ML estimates for known or invented materials (not first-principles results).

We ran ML-r2SCAN+rVV10 on Sb22Se58Te20 glass (remark: a learned potential made the glass) and found that its density (d) is 5.2 g/cm3.

We ran ML-r2SCAN meta-GGA on tetragonal BaLi2SiO4 (I-42m, tetragonal) (at 300 K) and found that its lattice thermal conductivity κ_l in the absence of isotopic disorder is 4 W/(m·K).